Rough figures, taken from calculations and perturbed at random.

The approximate HSE06 prediction for the migration barrier (in all three dimensions) of Ti migration by the vacancy mechanism in BN (F-43m, zinc-blende, on B's site, paired with a vacancy of B, charge -2) is about 5.68 eV.
Our approximate r2SCAN+rVV10 estimate of the work of separation for AlAs(110) on an YScO3(001) substrate is about 1.79 J/m².
The approximate HSE06 result for the migration barrier (within the (1 0 0) plane) of N_i diffusion in monoclinic zirconia (P21/c, q = -3) (remark: The r2SCAN search in 96 sites also met a path whose top is at only about 1.2 eV) is about 2.70 eV.
At the approximate r2SCAN level, the energy relative to the main interface site (in place of Si, in the second atomic layer of Si0.75Ge0.25) for substitutional Te on Ge or Si sites at the Si/Si0.75Ge0.25(001) heterointerface (areal density 1.66 × 10¹⁴ cm⁻²) (remark: the alloy is an ordered stand-in) is 0.0 eV.
The approximate HSE06 data give the binding energy (positive if they attract) (N_O(0) + N_O(0) → N_O–N_O(0)) for N on the O site paired with N on the O site in θ-alumina as about 2.0 eV.
At the approximate HSE06 level, the transition level above valence band (+1/0) for Mn in an interstitial position paired with a substitutional Au atom in c-silicon is about 0.1 eV.
For the amorphous Al2O3–TcSi interface (remark: a learned potential made the glass), the unrelaxed work of separation expected from approximate r2SCAN is about 1.14 J/m².
Estimated segregation energy from the bulk for Sb substituting for Ge in plane 4 (site 5, 3 Ge and 1 Si neighbors) at the a-Ti0.50(Si,Ge)0.50/Si0.5Ge0.5 interface, wide sample 6 (approximate r2SCAN (VASP, relaxed)): -0.6 eV.
For reference, the approximate r2SCAN partition energy (inside Si0.5Ge0.5 less inside Si) for Cu as an interstitial at the interface of Si0.5Ge0.5 on Si(110) (1.19×10¹⁴ per cm²) (remark: the alloy is an ordered stand-in) is 0.35 eV.
